Crystal; Symmetry; Functional; Shear modulus [GPa]
rhombohedral Pb7Mn2Sn6O21; #161; ML-r2SCAN; 55
cubic CoPt3Te8; #225; ML-r2SCAN+rVV10; 30.0